{"compound": "zirconium manganese cadmium iodide Zr2Mn5CdI20", "space_group": "Pmmm", "method": "ML-r2SCAN+U+rVV10", "effective mass of a hole (m*h) [m₀]": 2.12}
{"compound": "KCaV3Cu3O12", "space_group": "Amm2", "method": "ML-DFT (r2SCAN)", "effective mass of a hole (m*h) [m₀]": 8.6}
{"compound": "C17H15NO4", "space_group": "P1", "method": "ML-r2SCAN+rVV10", "effective mass of a hole (m*h) [m₀]": 10.3}
{"compound": "Nb8Ge3CO28", "space_group": "Pnma", "method": "ML-DFT (r2SCAN)", "effective mass of a hole (m*h) [m₀]": 7.7}
{"compound": "ZnNiCr4S8", "space_group": "F-43m", "method": "ML-DFT (r2SCAN)", "effective mass of a hole (m*h) [m₀]": 2.60}
{"compound": "Pb2GeTeO6", "space_group": "R3", "method": "ML-DFT (r2SCAN)", "effective mass of a hole (m*h) [m₀]": 1.58}
{"compound": "CaBeFe8Sb4O24", "space_group": "C2/c", "method": "ML-r2SCAN+U", "effective mass of a hole (m*h) [m₀]": 3.6}
{"compound": "Rb3Sc(OH)6", "space_group": "R-3c", "method": "ML-DFT (r2SCAN)", "effective mass of a hole (m*h) [m₀]": 10.3}
{"compound": "Be6BPO4N4", "space_group": "P-42m", "method": "ML-r2SCAN+rVV10", "effective mass of a hole (m*h) [m₀]": 1.02}
{"compound": "ordered AgCuMg0.5Cd0.5SiSe4", "space_group": "P1", "system": "carriers: holes", "method": "ML-HSE06 with spin-orbit coupling where it matters, averaged at 300 K, over all directions", "HSE06 mean hole effective mass mh* [m₀]": 1.06}
{"compound": "GdLaCu2O2Te2", "space_group": "P4mm", "method": "ML-DFT (r2SCAN)", "effective mass of a hole (m*h) [m₀]": 0.55}
{"compound": "spinel Y2ZnS4", "method": "ML-r2SCAN+rVV10", "effective mass of a hole (m*h) [m₀]": 0.97}
{"compound": "SrBiO(AsO4)", "space_group": "P-1", "method": "ML-DFT (r2SCAN)", "effective mass of a hole (m*h) [m₀]": 1.99}
{"compound": "B12H24AgI3Te6", "space_group": "C2/m", "method": "ML-r2SCAN+rVV10", "effective mass of a hole (m*h) [m₀]": 1.73}
{"compound": "FeSb3O6", "space_group": "Ia-3", "method": "ML-r2SCAN+U", "effective mass of a hole (m*h) [m₀]": 3.19}
{"compound": "C10H18Al2O8Zn", "space_group": "P21/c", "method": "ML-r2SCAN+rVV10", "effective mass of a hole (m*h) [m₀]": 9.4}
{"compound": "Ga11O15N", "space_group": "P1", "method": "ML-DFT (r2SCAN)", "effective mass of a hole (m*h) [m₀]": 5.7}
{"compound": "K3Be(NO3)I4", "space_group": "Pnma", "method": "ML-r2SCAN+rVV10", "effective mass of a hole (m*h) [m₀]": 2.89}
{"compound": "beta-Dy2B4O9", "method": "ML-DFT (r2SCAN)", "effective mass of a hole (m*h) [m₀]": 8.1}
{"compound": "Sr2ErCu2GaO7", "space_group": "Ima2", "method": "ML-DFT (r2SCAN)", "effective mass of a hole (m*h) [m₀]": 0.62}
{"compound": "MgSe", "space_group": "P63/mmc", "method": "ML-DFT (r2SCAN)", "effective mass of a hole (m*h) [m₀]": 0.91}
{"compound": "silver cadmium tin bromide Ag2CdSnBr6", "space_group": "R3", "method": "ML-r2SCAN+rVV10", "effective mass of a hole (m*h) [m₀]": 1.42}
{"compound": "cesium palladium selenide Cs2PdSe2", "space_group": "Ibam", "method": "ML-r2SCAN+rVV10", "effective mass of a hole (m*h) [m₀]": 1.47}
{"compound": "calcium gallium nitride Ca3Ga2N4", "space_group": "C2/c", "method": "ML-DFT (r2SCAN)", "effective mass of a hole (m*h) [m₀]": 0.80}
{"compound": "C9H21P", "space_group": "C2/c", "method": "ML-r2SCAN+rVV10", "effective mass of a hole (m*h) [m₀]": 7.1}
{"compound": "Y7HoSc7InO24", "space_group": "I-4", "method": "ML-DFT (r2SCAN)", "effective mass of a hole (m*h) [m₀]": 3.11}
{"compound": "Li2Cd2O3", "space_group": "R-3m", "method": "ML-DFT (r2SCAN)", "effective mass of a hole (m*h) [m₀]": 1.41}
{"compound": "rubidium potassium cadmium bromide RbK2CdBr5", "space_group": "I4/mcm", "method": "ML-r2SCAN+rVV10", "effective mass of a hole (m*h) [m₀]": 2.79}
{"compound": "calcium strontium tin selenide CaSr2SnSe4", "space_group": "P21", "method": "ML-r2SCAN+rVV10", "effective mass of a hole (m*h) [m₀]": 0.47}
{"compound": "K7BaLiMgH8F4", "space_group": "P1", "method": "ML-DFT (r2SCAN)", "effective mass of a hole (m*h) [m₀]": 4.9}
{"compound": "BiCd3GaO6", "space_group": "R3m", "method": "ML-DFT (r2SCAN)", "effective mass of a hole (m*h) [m₀]": 1.66}
{"compound": "zinc tantalum vanadium oxide Zn2Ta2VO8", "space_group": "Cmce", "method": "ML-r2SCAN+U", "effective mass of a hole (m*h) [m₀]": 12.0}